Estimates, from a fitted model

Parameter used for InCo — ML-estimated thermionic work function: 4.60 eV
The ML-estimated work function Φ exhibited by S₀.₉₄O₀.₀₆ is 5.9 electron volts.